Within ML-r2SCAN and r2SCAN+rVV10, trigonal RbBaBiBr6 [P-31c] is found to have a low-frequency dielectric constant of 7.0.
Within ML-r2SCAN+U and HSE06, triclinic BaMgNi3O8 [P-1] is found to have a low-frequency dielectric constant of 10.8.
Within ML-r2SCAN and HSE06, tetragonal Cs2Sr3SN14 [I4/mmm] is found to have a low-frequency dielectric constant of 8.6.
Within ML-r2SCAN, triclinic Gd4Sc4W4Se3O21 [P-1] is found to have a low-frequency dielectric constant of 26.1.
Within ML-r2SCAN+U and HSE06, FeTaO4 [Pbcn] is found to have a low-frequency dielectric constant of 47.1.
Within ML-r2SCAN and r2SCAN+rVV10, orthorhombic AgZnGaS3 [C2221] is found to have a low-frequency dielectric constant of 8.7.
Within ML-r2SCAN+rVV10, rhombohedral Ac2H4Se [R-3m] is found to have a low-frequency dielectric constant of 13.7.
Within ML-r2SCAN and r2SCAN+rVV10, RbAs [P212121] is found to have a low-frequency dielectric constant of 9.7.